Within ML-r2SCAN+rVV10, Li$_{2}$BeBr$_{4}$ in No. 197 is found to have a conduction-band effective mass of 0.4 m0.